Machine-learning estimates for possibly hypothetical materials (not first-principles results)

We ran an ML model of a dielectric-dependent hybrid + SOC on the SrZrO3–SrxPb1−xSnO3 (x = 0.5) heterointerface (substrate: BaSn0.5Ge0.5O3(001)) (remark: this method failed a lab check) and found that its barrier height for holes going from the first layer to the second layer is -0.92 eV.
When amorphous P45Nb32Lu23 oxide is calculated with ML-r²SCAN (remark: a learned potential made the glass), the ε(0) is 10.3.
When a BiHf/amorphous ZrO2 stack is calculated with ML-r²SCAN (remark: a learned potential made the glass), the unrelaxed work of separation is 1.83 J m-2.
When a dilute Zn solute in Cu [Fm-3m] is calculated with ML-r²SCAN, the enthalpy of solution from the pure element is -0.26 eV.
We ran ML-r2SCAN+rVV10 on a neutral P vacancy in LiBePO4 [No. 146] (P-rich) and found that its formation energy E_f is 13.47 eV.
We ran ML-r²SCAN on the Bi_Ge–Ge_Bi double antisite in Ca3Bi3TaGe2O14 [No. 150] (charge: 0) and found that its E_f (close antisite pair) is 1.81 eV.
We ran ML-r2SCAN+rVV10 on ScSn3Bi5 [No. 1] and found that its formation energy from the elements is -0.11 eV atom⁻¹.
We ran ML-r²SCAN on ThO2 [P42/nmc] and found that its average linear thermal expansion coefficient at 300 K is 9.4 ppm/°C.
We ran ML-r²SCAN on Ni at infinite dilution in bcc Mo and found that its enthalpy of solution from the pure element is 0.87 eV.
When a substitutional Ho impurity at the Li site in Li2MgSi [No. 215] is calculated with ML-HSE (remark: further charges may be stable; 4f levels left out), the donor level (+1/0) above Ev is 0.45 eV.
We ran ML-r2SCAN with HSE06's shift on amorphous Zr53Si38Zn9 oxide (remark: a learned potential made the glass; this method failed a lab check) and found that its estimated Tauc gap energy ET is 5.44 eV.
We ran ML-HSE on Sn5I2F8 [R3m] and found that its estimated band gap Eg is 3.35 eV.
When a neutral O vacancy in C2H7GdO8S [No. 2] (O-rich) is calculated with ML-r²SCAN, the formation energy E_f is 3.01 eV.
We ran ML-r2SCAN+rVV10 on C15H9Br3N2O4S [P-1] and found that its hole effective mass mp* is 7.4 mₑ.
When MgSnHgGeP4 [No. 121] is calculated with ML-r²SCAN, the formation energy from the elements is -0.20 eV atom⁻¹.
We ran ML-r²SCAN on a CoCr/amorphous Al2O3 stack, with 4.5 interfacial O atoms per nm² (remark: a learned potential made the glass; this method failed a lab check) and found that its eWF is 4.90 eV.
When a neutral O vacancy in AcMgIO6 [No. 149] (O-rich) is calculated with ML-r²SCAN, the formation energy E_f is 2.43 eV.
When TiPdGe on AlGaSb2(001) is calculated with ML-r2SCAN with HSE06 band edges (remark: this method failed a lab check), the electron barrier height is 0.49 eV.
We ran ML-r²SCAN on Cs4CaBr2Cl4 [No. 189] and found that its estimated band gap Eg is 5.18 eV.
When Sc5IrPd4 [No. 123] is calculated with ML-r²SCAN, the modulus of rigidity is 43.3 GPa.
When Ca5SrFe4(CO3)12 [No. 2] is calculated with ML-r²SCAN, the modulus of rigidity is 31.4 GPa.
We ran ML-r²SCAN on amorphous Si0.72Al0.16Sc0.12OxNy (N/(N+O) = 0.2) (remark: a learned potential made the glass) and found that its estimated band gap Eg including band-tail states is 3.42 eV.
We ran ML-r2SCAN+rVV10 on Cu2MgSiTeSe3 [Pmn21] and found that its estimated band gap Eg is 1.22 eV.
We ran ML-r2SCAN+rVV10 on La (111) on a zircon-type ZrSiO4 (100) substrate (remark: this method failed a lab check) and found that its work of interfacial separation per unit area is 1.39 J m-2.